Crystal  Symmetry  Method  Result
Li$_9$HfU$_3$O$_{14}$  P31m  ML-r2SCAN+U  optical dielectric constant 3.8
HgPdF6  R-3  ML-HSE  optical dielectric constant 3.3
Nd$_2$Cu$_4$SnPtO$_8$  P3m1  ML-r2SCAN+U and HSE06  optical dielectric constant 5.0
Ba2Hf7ZnO8F18  P2/m  ML-r²SCAN  optical dielectric constant 3.0
Ti$_4$SiP$_6$Br$_{12}$O$_3$  I$\bar{4}$3m  ML-r2SCAN and HSE06  optical dielectric constant 3.9
RbBiGeS4  P21/c  ML-r²SCAN  r2SCAN electronic dielectric constant 5.8
In$_2$TeSe$_2$  I4$_1$md  ML-HSE  optical dielectric constant 5.8
Mn$_{13}$Rh$_4$Ta$_2$Si$_2$O$_{28}$  C2/m  ML-r2SCAN+U and HSE06  optical dielectric constant 4.6
CsRbSnTe$_2$Se  C2/m  ML-r2SCAN and r2SCAN+rVV10  optical dielectric constant 4.6
RbLaS2  Cc  ML-HSE  optical dielectric constant 4.4
SrTiO3  R-3c  ML-HSE06, on the structure from B3LYP  HSE06 electronic dielectric constant 5.1
Ti$_2$In$_3$Ag$_3$F$_{14}$  P1  ML-r2SCAN and r2SCAN+rVV10  optical dielectric constant 3.6
Al$_4$Si$_3$SnS$_4$  P6$_3$/m  ML-r²SCAN  r2SCAN electronic dielectric constant 7.3
KMnPO$_3$F$_3$  P2$_1$/c  ML-HSE  optical dielectric constant 2.4
MgBr3  P-1  ML-HSE  optical dielectric constant 3.5
LiAg3Sn4F12  C2/m  ML-HSE  optical dielectric constant 3.1